Surrogate-model predictions

surrogate r²SCAN+rVV10 gives a ZnAl<sub>2</sub>S<sub>4</sub>(110) (Fd-3m)/BiOBr(001) (P4/nmm) stack a work of separation of 0.22 J m-2.
surrogate r²SCAN+rVV10 gives a Sc<sub>3</sub>InN(100) (Pm-3m)/Y<sub>2</sub>BiO<sub>2</sub>(001) (I4/mmm) stack a work of separation of 2.25 J m-2.
surrogate r²SCAN+rVV10 gives the Ni(001)/Bi<sub>2</sub>O<sub>3</sub>(−101) interface (remark: this method failed a lab check: a work of adhesion's change between two substrates) a work of separation of 1.41 J m-2.
surrogate r²SCAN+rVV10 predicts that a KMgF<sub>3</sub>(110) (Pm-3m)/Si<sub>3</sub>N<sub>4</sub>(10-10) (P6<sub>3</sub>/m) stack has a work of separation of 1.08 J m-2.
surrogate r²SCAN+rVV10 gives Pnma Sb2S3(101) on P-3m1 CaI2(0001) a work of separation of 0.16 J m-2.
surrogate r²SCAN+rVV10 gives a ZrNi<sub>3</sub>(0001) (P6<sub>3</sub>/mmc)/Na<sub>2</sub>S(110) (Fm-3m) stack (remark: this method failed a lab check: work of separation) a work of separation of 1.31 J m-2.
surrogate r²SCAN+rVV10 predicts that the Ta(110)/WO<sub>3</sub>(010) interface (remark: this method failed a lab check: a work of adhesion's change between two substrates) has a work of separation of 2.9 J m-2.
surrogate r²SCAN+rVV10 gives a Mo(110) (Im-3m)/MgSiAs<sub>2</sub>(110) (I-42d) stack (remark: this method failed a lab check: work of separation) a work of separation of 2.67 J m-2.
surrogate r²SCAN+rVV10 predicts that a Ta<sub>3</sub>Al<sub>2</sub>C(100) (P4<sub>1</sub>32)/TaB(010) (Cmcm) stack has a work of separation of 5.98 J m-2.
surrogate r²SCAN+rVV10 predicts that a Cs(111) (Im-3m)/Cr<sub>2</sub>O<sub>3</sub>(0001) (R-3c) stack (remark: this method failed a lab check: work of separation) has a work of separation of 1.52 J m-2.
surrogate r²SCAN+rVV10 predicts that Mg(0001) on CaF2(110) (fluorite structure) (remark: this method failed a lab check: a work of adhesion's change between two substrates) has a work of separation of 0.46 J m-2.
surrogate r²SCAN+rVV10 predicts that a PdGa(110) (P2<sub>1</sub>3)/Co<sub>2</sub>FeAl(110) (Fm-3m) stack has a work of separation of 3.49 J m-2.
surrogate r²SCAN+rVV10 predicts that C2/m NbAs2(001) on I41md NbP(001) has a work of separation of 4.11 J m-2.
surrogate r²SCAN+rVV10 gives the Al<sub>3</sub>Sc(111)/CdF<sub>2</sub>(110) interface (remark: this method failed a lab check: a work of adhesion's change between two substrates) a work of separation of 1.54 J m-2.
surrogate r²SCAN+rVV10 gives a LiH(100) (Fm-3m)/Ag<sub>2</sub>SiS<sub>3</sub>(001) (P2<sub>1</sub>/c) stack a work of separation of 0.47 J m-2.
surrogate r²SCAN+rVV10 predicts that a Ti(10-10) (P6<sub>3</sub>/mmc)/PtSe<sub>2</sub>(0001) (P-3m1) stack has a work of separation of 2.95 J m-2.
surrogate r²SCAN+rVV10 predicts that a Bi(01-12) (R-3m)/Zn<sub>3</sub>Mo<sub>2</sub>O<sub>9</sub>(001) (P2<sub>1</sub>/m) stack (remark: this method failed a lab check: work of separation) has a work of separation of 0.27 J m-2.
surrogate r²SCAN+rVV10 gives Fd-3m ZrW2(110) on C2/c Y2MoO6(010) (remark: this method failed a lab check: work of separation) a work of separation of 2.9 J m-2.
surrogate r²SCAN+rVV10 gives a TmIn<sub>3</sub>(110) (Pm-3m)/TbZn(111) (Pm-3m) stack a work of separation of 2.42 J m-2.
surrogate r²SCAN+rVV10 gives P4/mmm MnAl(001) on I-4 Zr3Te(101) a work of separation of 3.07 J m-2.
surrogate r²SCAN+rVV10 predicts that an YbHg(100) (Pm-3m)/Cu(111) (Fm-3m) stack has a work of separation of 2.61 J m-2.
surrogate r²SCAN+rVV10 predicts that a RbLuSe<sub>2</sub>(0001) (R-3m)/Al<sub>2</sub>O<sub>3</sub>(0001) (R-3c) stack has a work of separation of 0.58 J m-2.
surrogate r²SCAN+rVV10 predicts that an YAg(111) (Pm-3m)/FeAs<sub>2</sub>(010) (Pnnm) stack (remark: this method failed a lab check: work of separation) has a work of separation of 3.01 J m-2.
surrogate r²SCAN+rVV10 predicts that the Sb(0001)/W<sub>2</sub>C(101) interface (remark: this method has passed no lab check, and failed one on pairs that react) has a work of separation of 1.76 J m-2.
surrogate r²SCAN+rVV10 gives an InN(0001)B (P6<sub>3</sub>mc)/ZrS<sub>2</sub>(0001) (P-3m1) stack a work of separation of 0.41 J m-2.
surrogate r²SCAN+rVV10 gives Pt3Sn(111) on B-ended MoB2(0001) (rhombohedral MoB2 structure) (remark: this method has passed no lab check, and failed one on pairs that react) a work of separation of 2.65 J m-2.
surrogate r²SCAN+rVV10 gives F-43m BN(110) on P42/nmc ZrO2(101) a work of separation of 1.37 J m-2.
surrogate r²SCAN+rVV10 predicts that R-3m NaHF2(01-12) on P-31m CdAs2O6(10-12) has a work of separation of 0.81 J m-2.
surrogate r²SCAN+rVV10 predicts that an AlB<sub>2</sub>(10-11) (P6/mmm)/SrMg(110) (Pm-3m) stack has a work of separation of 1.75 J m-2.
surrogate r²SCAN+rVV10 gives the Pd(111)/YVO<sub>4</sub>(100) interface (remark: this method failed a lab check: a work of adhesion's change between two substrates) a work of separation of 0.93 J m-2.
surrogate r²SCAN+rVV10 predicts that a RbErS<sub>2</sub>(0001) (R-3m)/CdSnP<sub>2</sub>(110) (I-42d) stack has a work of separation of 0.24 J m-2.
surrogate r²SCAN+rVV10 gives a Ni<sub>3</sub>Sn<sub>4</sub>(001) (C2/m)/Bi<sub>3</sub>Se<sub>4</sub>(0001) (R-3m) stack a work of separation of 1.18 J m-2.